# A fitted model's guesses for real and hypothetical materials (not simulated directly)

| formula | symmetry | case | method | remark | result |
|---|---|---|---|---|---|
| Au3NbTe4 | P-43m | Ti on Nb's site, in the growth that favours it most | ML-r2SCAN+rVV10 with HSE06 band edges | further charges may be stable | defect formation energy E^f for a mid-gap Fermi level -0.2 eV |
| Ca5Ga2As6 | Pbam | C on As's site, in the growth that favours it most | ML-r2SCAN with HSE06 band edges | further charges may be stable | defect formation energy E^f for a mid-gap Fermi level 3.0 eV |
| monoclinic CuSrSbOSe2 | No. 11 | Li at the Sr position, in the growth that favours it most | ML-r2SCAN with HSE06 band edges | further charges may be stable | defect formation energy E^f for a mid-gap Fermi level 0.2 eV |
| tetragonal Hf2Be3O7 | No. 113 | Be vacancy defect, in the growth that favours it most | ML-r2SCAN with HSE06 band edges | further charges may be stable | defect formation energy E^f for a mid-gap Fermi level 0.5 eV |
| Ba3AlF9 | Pnma | Sr on Ba's site, in the growth that favours it most | ML-r2SCAN with HSE06 band edges | further charges may be stable | defect formation energy E^f for a mid-gap Fermi level 0.0 eV |
| rhombohedral lithium hexafluorotantalate (LiTaF6) | No. 148 | Ru at the Ta position, in the growth that favours it most | ML-r2SCAN with HSE06 band edges | further charges may be stable | defect formation energy E^f for a mid-gap Fermi level 0.6 eV |
| tetragonal GaSr2SbO6 | No. 87 | Mo at the Sb position, in the growth that favours it most | ML-r2SCAN with HSE06 band edges | further charges may be stable | defect formation energy E^f for a mid-gap Fermi level -0.7 eV |
| monoclinic InZnAgSe3 | No. 8 | Be interstitial | an ML model of the study of a defect (r2SCAN+rVV10, against HSE06's band edges) | further charges may be stable | E_form (mid-gap Fermi level, growth conditions favoring the defect) 2.2 eV |
| orthorhombic CdCa2SrS4 | No. 65 | Na at the Ca position | an ML model of the study of a defect (r2SCAN, against HSE06's band edges, with one trapped carrier's self-interaction removed) | further charges may be stable | E_form (mid-gap Fermi level, growth conditions favoring the defect) -0.3 eV |
| monoclinic tristrontium tungstate (Sr3WO6) | No. 14 | Nb at the W position, in the growth that favours it most | ML-r2SCAN with HSE06 band edges | further charges may be stable | defect formation energy E^f for a mid-gap Fermi level 0.4 eV |
| tetragonal ZnCd3Te4 | No. 121 | Pm at the Cd position, in the growth that favours it most | ML-r2SCAN+rVV10 with HSE06 band edges | further charges may be stable | defect formation energy E^f for a mid-gap Fermi level 1.2 eV |
| orthorhombic InNaP2Se6 | No. 43 | In self-interstitial, in the growth that favours it most | ML-r2SCAN+rVV10 with HSE06 band edges | further charges may be stable | defect formation energy E^f for a mid-gap Fermi level 1.5 eV |
| triclinic C12H10N6 | No. 2 | O at the H position, in the growth that favours it most | ML-r2SCAN with HSE06 band edges | further charges may be stable | defect formation energy E^f for a mid-gap Fermi level 1.5 eV |
| tetragonal CdAg2SiTe4 | No. 121 | Ho at the Ag position, in the growth that favours it most | ML-r2SCAN+rVV10 with HSE06 band edges | further charges may be stable | defect formation energy E^f for a mid-gap Fermi level 2.5 eV |
| orthorhombic KCa4B3O9 | No. 40 | O self-interstitial, in the growth that favours it most | ML-r2SCAN with HSE06 band edges | further charges may be stable | defect formation energy E^f for a mid-gap Fermi level 0.8 eV |
| La5O2NS4 | C2/m | C on O's site, in the growth that favours it most | ML-r2SCAN with HSE06 band edges | further charges may be stable | defect formation energy E^f for a mid-gap Fermi level 3.2 eV |
| InAl4Sb5 | Imm2 | Sb on Al's site, in the growth that favours it most | ML-r2SCAN+rVV10 with HSE06 band edges | further charges may be stable | defect formation energy E^f for a mid-gap Fermi level 1.5 eV |
| Sr2SnO3F2 | P4/nmm | F on O's site, in the growth that favours it most | ML-r2SCAN with HSE06 band edges | further charges may be stable | defect formation energy E^f for a mid-gap Fermi level 0.3 eV |
| triclinic antimony oxysulfide (Sb2OS2) | No. 2 | Br at the S position, in the growth that favours it most | ML-r2SCAN+rVV10 with HSE06 band edges | further charges may be stable | defect formation energy E^f for a mid-gap Fermi level 0.3 eV |
| YVO4 | I41/a | Ti on V's site | an ML model of the study of a defect (r2SCAN, against HSE06's band edges, with one trapped carrier's self-interaction removed) | further charges may be stable | E_form (mid-gap Fermi level, growth conditions favoring the defect) 0.7 eV |
| orthorhombic bismuth oxide (Bi2O3) | No. 56 | F at the O position, in the growth that favours it most | ML-r2SCAN with HSE06 band edges | further charges may be stable | defect formation energy E^f for a mid-gap Fermi level -0.4 eV |
| La3Ga5O12 | Ia-3d | interstitial H | an ML model of the study of a defect (r2SCAN, against HSE06's band edges) | further charges may be stable | E_form (mid-gap Fermi level, growth conditions favoring the defect) 0.4 eV |
| monoclinic scandium niobate (ScNbO4) | No. 13 | Ta at the Nb position | an ML model of the study of a defect (r2SCAN, against HSE06's band edges) | further charges may be stable | E_form (mid-gap Fermi level, growth conditions favoring the defect) -0.5 eV |
| BiNbO4 | Pnna | Ti on Nb's site | an ML model of the study of a defect (r2SCAN, against HSE06's band edges) | further charges may be stable | E_form (mid-gap Fermi level, growth conditions favoring the defect) -0.3 eV |